Crystal & Space group & Case & Theory & Remark & Formation energy with the Fermi level at midgap [eV] \\
\hline
Ag$_{2}$MgSnS$_{4}$ & P-4, tetragonal & silver-on-sulfur antisite, in the growth that favours it most & ML-r2SCAN with HSE06 band edges & further charges may be stable & 1.62 \\
LuNbO$_{4}$ & C2/c, monoclinic & iron on the oxygen site, in the growth that favours it most & ML-r2SCAN with HSE06 band edges & further charges may be stable & 1.76 \\